Output of a DFT surrogate for materials that may not exist:

ML-DFT-r2SCAN run on monoclinic lithium magnesium zirconium telluride (Li₂MgZrTe₄) (P2/m) finished: hole mass = 0.46 m_0
ML-r2SCAN+rVV10 run on a-In₉Ge₆₁Se₁₆S₁₄ (remark: a learned potential made the glass) finished: Young's modulus (Y) = 56 GPa
ML-DFT-r2SCAN run on tetragonal RuSiO₄ (I4₁/a) finished: static dielectric constant = 17.9
ML-r2SCAN+rVV10 run on (1 0 0)-oriented tetragonal Mn-Rh-Zn compound MnRh₂Zn surface (P4/mmm) finished: specific surface energy = 2.42 J m-2
an ML model of a learned potential run on a-Al₀.₄₄Ge₀.₂₄Mg₀.₂₂Ti₀.₁O₁.₁₃₅N₀.₂₈₄ finished: dens. = 3.33 g/cc
ML-DFT-PBEsol run on tetragonal hafnium lithium silicide (Hf₃LiSi₄) (I4/mmm), (0 0 1) slab finished: specific surface energy = 1.55 J m-2
ML-GW (G0W0 from r2SCAN) run on monoclinic Cs₄MgIn₂TiS₈ (C2/m) finished: estimated energy gap = 3.37 eV
ML-HSE06 with spin–orbit coupling run on Al0.625Ga0.375As0.5P0.375Sb0.125/ZnSe on GaAs(001) (remark: this method failed a lab check) finished: valence-band edge of Al₀.₆₂₅Ga₀.₃₇₅As₀.₅P₀.₃₇₅Sb₀.₁₂₅ above that of ZnSe = 0.75 eV
ML-r2SCAN+rVV10 run on 1L-antimonene in contact with Pd (111) finished: energy per unit area to separate the interface into unrelaxed slabs = 2.09 J m-2
ML-r2SCAN+rVV10 with HSE06 band edges run on β-W (100)/tetragonal InGaAs₂ (100) [zincblende (110)] contact (remark: this method failed a lab check) finished: E_c − E_F at the interface = 0.00 eV
ML-DFT-r2SCAN run on LaBi3O6 (I4/mmm), (105) surface finished: ionisation energy = 4.83 eV
ML-r2SCAN+rVV10 run on orthorhombic BaH₄(H₂O₂)F (Pnma) finished: m_e* = 0.76 m_0
ML-r2SCAN+rVV10 run on trigonal In₂GeTe₄ (P3) finished: elastic shear modulus = 11.1 GPa
ML-DFT-r2SCAN run on Zn12ZrSi5O24 (P1), (10-1) surface finished: specific surface energy = 0.96 J m-2
ML-DFT-HSE06 run on monoclinic Ir(SO₄)F (P2₁/c) finished: estimated energy gap = 3.67 eV
ML-DFT-HSE06 run on Y9Sc3Se4S4 (P1) finished: estimated energy gap = 0.00 eV
ML-DFT-r2SCAN run on trigonal Ga₄B₃₉N₃₂ (P3̄m1) finished: ΔH_f = -1.12 eV atom⁻¹
ML-DFT-r2SCAN run on crystalline Ta₃TiN₄ on an a-ZrO₂ substrate (remark: a learned potential made the glass; this method failed a lab check) finished: effective workfunction Φ_eff = 3.97 eV
ML-r2SCAN+rVV10 run on Bi (0001) on a N-terminated Ti₃AlN (001) substrate (remark: this method failed a lab check) finished: work of separation = 0.93 J m-2
ML-r2SCAN+rVV10 with HSE06 band edges run on monoclinic magnesium mercury selenide (Mg₂HgSe₃) (Cc), vacant magnesium site, at the allowed chemical potentials that minimize its formation energy (remark: further charges may be stable) finished: defect formation energy with E_F halfway between the VBM and CBM = 1.71 eV
an ML model of the study of a defect (r2SCAN, against HSE06's band edges) run on cubic strontium calcium oxide (Sr₃CaO₄) (Pm3̄m), nitrogen at an interstitial site (remark: further charges may be stable) finished: defect formation energy at mid-gap under the most favorable growth conditions = 4.21 eV
ML-DFT-r2SCAN run on RbMgHfO3(OH) (P21/c), at 300 K finished: monoisotopic lattice thermal conductivity = 3.21 W/(m K)
ML-DFT-r2SCAN run on monoclinic strontium silver fluoride (SrAg₂F₆) (P2₁/m) finished: m_e* = 14.1 m_0
ML-RPBE run on orthorhombic gold indium hafnium oxide (AuInHfO₅) (P2₁2₁2₁), (0 1 3) slab finished: RPBE E_ad(CO) = -1.20 eV